This document contains no calculations or measurements, only machine-learned estimates of what each named method would give. Some random noise has been added.

ML-HSE06 defect-pair binding energy (all species neutral, positive for attraction) for a pair of adjacent defects in hafnon, HfSiO4 comprising a single Pd interstitial and the Ti interstitial: 1.82 eV.
ML-HSE06 neutral-pair binding energy for In0.5Ga0.5As, with In and Ga in alternate (001) planes (the real alloy is mostly random) containing substitutional Be on the In site and an extra Mo atom between lattice sites as nearest neighbours: about 0.89 eV.
For reference, the ML-r2SCAN+rVV10 relaxed work of separation (cost per unit area of detaching the film, with the impurity on the more favourable face) for an interface holding C at a coverage of 0.40 ML between Cu(111) and rock salt-type LiF(110) (remark: this method failed a lab check: a work of adhesion's change between two substrates) is 0.4 J/m².
As for an overlayer of Au(111) on Nb-ended NbB2(0001) (aluminium diboride structure) with Si at an areal density of 6.0 nm^-2 at the buried interface (remark: this method has passed no lab check, and failed one on pairs that react), the relaxed separation work with ML-r2SCAN+rVV10 comes out at 2.95 J/m2.
With ML-HSE06, the interstitial binding energy (relative to the existing neutral cluster and a distant neutral interstitial, positive if bound) for silicon containing one Nb atom in an interstitial position attached to a vacant site bordered by four Sn in substitutional positions is about 1.5 eV.
At the ML-r2SCAN level, the separation energy per unit area (after relaxation, impurity kept on the side that minimizes the energy) for Ta(110) on Ti-ended Ti2AlN(0001) (211 MAX structure) with 5.2e14 atoms/cm² of Al trapped beneath the film (remark: not checked against measurements) is about 3.0 J/m2.
Entry for substitutional Sb on the Si site at the Si(001) face beneath a layer of Er5Si3 (Mn5Si3 type) (remark: an idealized interface): ML-r2SCAN segregation energy (dopant energy at the best interface site minus that inside the semiconductor) = -1.09 eV.
ML-r2SCAN predicts the solute segregation energy (energy with the dopant at its preferred interface site less that with it in the semiconductor) for substitutional Be where Nb3Ge meets Si(001) (remark: an idealized interface) to be -1.7 eV.
We report the ML-r2SCAN segregation energy (best interface site versus semiconductor bulk, negative values favour pile-up) for the Ta2Co (relaxed from COD 1524529)/Si(001) heterointerface hosting the C-on-Si substitution (remark: an idealized interface) as about -0.52 eV.
The ML-r2SCAN result for the segregation energy per dopant atom of an extra Zn atom between lattice sites placed at the ZrCr2-on-Si(001) interface (remark: an idealized interface) is -2.0 eV.
Modelling the TiAl(101)/Ti-ended Mn5Si3-type Ti5Si3(0001) interface after the addition of N at 0.21 monolayer coverage (remark: this method has passed no lab check, and failed one on pairs that react) with ML-r2SCAN+rVV10, one finds that the relaxed separation energy per unit area is 3.0 J/m².
For the cluster binding energy (isolated neutral vacancy and dopants minus the neutral cluster) of the vacancy-dopant cluster AlSi2V in Ge (Fd-3m), ML-HSE06 yields about 0.9 eV.
Q: What is the ML-HSE06 binding energy for substitutional Cl with an extra Ru atom between lattice sites as its nearest neighbour in germanium (remark: all defects neutral)? A: 2.0 eV.
